ML estimates for possibly hypothetical materials (not simulated directly).

[ML-r2SCAN+rVV10] Ti2N(110) (anti-rutile type) with a Pd(111) overlayer (remark: this method failed a lab check): work of adhesion (at most twice the metal's surface energy) = 3.76 J/m²
[ML-r2SCAN+rVV10] ZrN(001) (rock salt type) with an Al(111) overlayer (remark: this method failed a lab check): work of adhesion (at most twice the metal's surface energy) = 1.74 J/m²
[ML-r2SCAN+rVV10] TaSi2(0001) (C40 type) with an Ag(001) overlayer (remark: this method failed a lab check): work of adhesion (at most twice the metal's surface energy) = 2.28 J/m²
[ML-r2SCAN+rVV10] ZnWO4(010) (wolframite type) with a Nb(110) overlayer (remark: this method failed a lab check): work of adhesion (at most twice the metal's surface energy) = 2.09 J/m²